{"formula": "two-layer La₂I₅", "xc": "ML-r2SCAN+rVV10", "remark": "this method failed a lab check", "work of separation [J/m²]": 0.222}
{"formula": "two-layer TcTeCl", "xc": "ML-r2SCAN+rVV10", "remark": "this method failed a lab check", "work of separation [J/m²]": 0.290}
{"formula": "two-layer Nb₃I₈", "xc": "ML-r2SCAN+rVV10", "remark": "this method failed a lab check", "work of separation [J/m²]": 0.246}
{"formula": "two-layer Au₅Sb₂S₄", "xc": "ML-r2SCAN+rVV10", "remark": "this method failed a lab check", "work of separation [J/m²]": 0.424}